crystal, symmetry, system, theory, remark, result
InSi₆Te₈, R3̄, (0001) surface, ML-RPBE, -, DFT (RPBE) adsorption energy for H* -0.1 eV
Ru2Si on β-Ga2O3(100), -, -, ML-r2SCAN meta-GGA, -, areal energy density of the interface 1.7 J/m2
C16H16CdO10Te, C2, -, ML-r2SCAN+rVV10, -, conduction-band effective mass 6 mₑ
Ca₄Ru₂S₉, P2₁/c, "neutral ruthenium vacancy, ruthenium chemical potential at its upper limit", ML-r2SCAN meta-GGA, -, defect formation energy 2.8 eV
amorphous Te83In14Ti3 oxide, -, -, ML-r2SCAN meta-GGA, a learned potential made the glass, static relative permittivity εr 21
Zr on InAlP2(110), -, -, ML-r2SCAN meta-GGA, -, areal energy density of the interface -1.8 J/m2
Ag, P6₃/mmc, Al at infinite dilution, ML-r2SCAN meta-GGA, -, solution energy referenced to the solute's elemental chemical potential -0.2 eV
HoIr2Ge2, P4/nmm, -, ML-r2SCAN meta-GGA, -, E_form -0.8 eV per atom
interface between Cu₃Au(111) and NbN(110), -, -, ML-r2SCAN+rVV10, this method failed a lab check, ideal work of separation (W_sep) 2.8 J/m2
K₄BaAuI₇, Pnma, -, ML-r2SCAN+rVV10, -, conduction-band effective mass 0.6 mₑ
interface between CuPd(110) and C-terminated WC(0001), -, -, ML-r2SCAN+rVV10, this method failed a lab check, ideal work of separation (W_sep) 4.6 J/m2
Y₅Pd₂, C2/c, (100) surface, ML-DFT-LDA, -, work function φ 3.1 eV